Predictions of a model fitted to DFT.

Compound; Space group; System; Functional; Remark; Result
ScCu2Zn9; P6/mmm; (11-21) surface; ML-r2SCAN; -; Ead of H using r²SCAN -0.39 eV
Ta; P63/mmc, no. 194; isolated Sb solute atom; ML-r2SCAN; -; solution energy E_sol (elemental solute reference) -0.56 eV
Th5Zr5Al4Si2N2; Pm, no. 6; (010) facet; ML-r2SCAN; -; work function 3.36 eV
AlN(000-1) with a PdZn overlayer; -; -; ML-r2SCAN with HSE06 band edges; this method failed a lab check; n-type SBH 3.49 eV
LiRaYO3; Cmcm; -; ML-r2SCAN; -; formation energy from the elements -2.98 eV/atom
GaSb–InAs0.75P0.25 heterointerface, coherently strained to (001)-oriented In0.125Al0.875Sb; -; -; ML-HSE06 + SOC; this method failed a lab check; conduction-band offset (InAs0.75P0.25 minus GaSb) -0.67 eV
PdCu5Sb2; Pbam, no. 55; -; ML-r2SCAN; -; formation energy from the elements 0.00 eV/atom
SrGeO3–NaTaO3 heterointerface, coherently strained to (001)-oriented BiInO3; -; -; an ML model of a dielectric-dependent hybrid + SOC; this method failed a lab check; valence-band offset (SrGeO3 minus NaTaO3) 0.34 eV
InP(110) with a Rh2Si overlayer; -; -; ML-r2SCAN; -; specific interfacial energy 0.77 J m-2
SrPd2Ge; R-3m, no. 166; -; ML-r2SCAN+D4; -; compression modulus 71 GPa
non-crystalline Ta0.45Sb0.16S0.39; -; -; ML-r2SCAN with HSE06's shift; "a learned potential made the glass; this method failed a lab check"; estimated Tauc gap 2.13 eV
Mg2FeTeO6; P1; -; ML-r2SCAN+U and HSE06; -; low-frequency dielectric constant 10.4
MgCO3; R-3c, no. 167; interstitial H (H_i); ML-r2SCAN with HSE06 band edges; further charges may be stable; donor level (0/+) above Ev 4.15 eV
Al2SbAs; I-42d, no. 122; C substituting for As (C_As), in the growth that favours it most; ML-r2SCAN+rVV10 with HSE06 band edges; further charges may be stable; formation energy with the Fermi level at midgap 1.00 eV
Cu2MgSiSe3S; Cm, no. 8; Ni substituting for Si (Ni_Si); ML-r2SCAN with HSE06 band edges; further charges may be stable; acceptor ionization energy (-/0) 0.77 eV
RbTlBr2F4; P21/m, no. 11; -; ML-HSE06; -; estimated electronic band gap 2.71 eV
CuYTiSe4; Imma, no. 74; Cu hopping between interstitial positions, path: the easiest; ML-r2SCAN on a learned potential's paths; -; migration energy 0.21 eV
Li2SrNb2O7; P1, no. 1; -; ML-r2SCAN; without LO-TO splitting; highest optical phonon frequency at Γ 886 cm^-1
non-crystalline Ta0.19Ge0.04Se0.77; -; -; ML-r2SCAN+D3; a learned potential made the glass; estimated electronic band gap ignoring tail states 1.58 eV
non-crystalline Sn0.44Ge0.32Zn0.24O1.76; -; -; ML-r2SCAN; a learned potential made the glass; static relative permittivity 12.5
Sr4Hf3Si(BO3)8; R-3, no. 148; -; ML-r2SCAN+rVV10; -; formation energy from the elements -3.18 eV/atom
SrMg(CO3)2; Pmc21, no. 26; F substituting for O (F_O); ML-r2SCAN with HSE06 band edges; further charges may be stable; acceptor ionization energy (-/0) 3.90 eV
Pr2Cr3Ni9Pt2; I-4, no. 82; -; ML-PBEsol; 4f levels left out; estimated electronic band gap 0.00 eV
MgSe4; P4/mcc, no. 124; -; ML-r2SCAN; -; bulk resistivity at room temperature 59 μΩ·cm
NaTaO3/YScO3 on LSAT(001); -; -; an ML model of a dielectric-dependent hybrid + SOC; this method failed a lab check; conduction-band offset (YScO3 minus NaTaO3) 2.75 eV
Fe3Ni2Pt4; P-6m2, no. 187; (11-24) facet; ML-r2SCAN; -; surface formation energy 2.00 J m-2
SrHf0.75Ti0.25O3–KTaO3 heterointerface, coherently strained to (001)-oriented K0.5Ag0.5NbO3; -; -; an ML model of a dielectric-dependent hybrid + SOC; this method failed a lab check; valence-band offset (SrHf0.75Ti0.25O3 minus KTaO3) -0.07 eV
LaAg2O4; C2/c, no. 15; (100) facet, from the bulk band edges; ML-r2SCAN; -; ionization potential 5.13 eV
ZnSi2Re; Immm; (010) surface; ML-r2SCAN; -; work function 4.57 eV
ZrTiIn7CoIr5; Imma, no. 74; -; ML-r2SCAN; -; estimated electronic band gap 0.00 eV
Li3Cd2PN4; P-3m1, no. 164; (0001) facet; ML-r2SCAN; -; ionization potential 3.39 eV
Cs5N2I4; P2/m, no. 10; -; ML-r2SCAN+rVV10; -; effective mass of holes 9.8 mₑ